Predictions of a model fitted to DFT for known or invented materials (not calculations)

Compound & Symmetry & System & Method & Formation energy [eV] \\
\hline
HfBa$_{2}$Se$_{4}$ & #139 & neutral selenium vacancy (V$_{Se}$), Se-rich & ML-r2SCAN+rVV10 & 2.58 \\
Rb8Ru8O27 & C2 & neutral O vacancy, O-rich & ML-r2SCAN+U & 0.26 \\
ScAl2BiO6 & Ia-3 & neutral O vacancy, O-rich & ML-DFT-r2SCAN & 5.48 \\
MoVCaO$_{5}$ & #14 & neutral oxygen vacancy (Vac$_{O}$), O-rich & ML-r2SCAN+U & 4.73 \\
OsLi$_{3}$O$_{4}$ & #65 & neutral oxygen vacancy (V$_{O}$), O-rich & ML-DFT-r2SCAN & 3.98 \\
TiMgAc$_{2}$S$_{6}$ & #12 & neutral titanium vacancy (V$_{Ti}$), Ti-rich & ML-r2SCAN+rVV10 & 7.70 \\
HgZrS$_{3}$ & #62 & neutral sulfur vacancy (V$_{S}$), S-rich & ML-r2SCAN+rVV10 & 1.46 \\
Tm2ScN3 & Immm & neutral N vacancy, N-rich & ML-DFT-r2SCAN & 3.07 \\
GaCuO$_{2}$ & #166 & neutral copper vacancy (V$_{Cu}$), Cu-rich & ML-DFT-r2SCAN & 0.99 \\
Mo$_{2}$SrO$_{6}$ & #123 & neutral molybdenum vacancy (V$_{Mo}$), Mo-rich & ML-DFT-r2SCAN & 3.37 \\
Ga$_{11}$La$_{3}$ & #71 & neutral gallium vacancy (V$_{Ga}$), Ga-rich & ML-DFT-r2SCAN & 0.33 \\
AlHfAu$_{2}$ & #225 & neutral aluminum vacancy (V$_{Al}$), Al-rich & ML-DFT-r2SCAN & 0.98 \\
CaTe & #186 & neutral tellurium vacancy (V$_{Te}$), Te-rich & ML-r2SCAN+rVV10 & 4.40 \\
ZrSb2O8 & P213 & neutral O vacancy, O-rich & ML-DFT-r2SCAN & 1.03 \\
GdHfGe & P4/nmm & neutral Ge vacancy, Ge-rich & ML-DFT-r2SCAN & 3.69 \\
Na3Sr3Sn2Te3F9 & P1 & neutral Na vacancy, Na-rich & ML-DFT-r2SCAN & 2.83 \\